# Approximate values from a learned model (not calculations)

ML-DFT-r2SCAN predicts that TiPdZnAl [No. 216] has an unscreened Drude plasma frequency ħω_p of 4.36 eV.
ML-DFT-r2SCAN predicts that Sc$_{2}$GeS [No. 160] has an unscreened Drude plasma frequency ħω_p of 3.26 eV.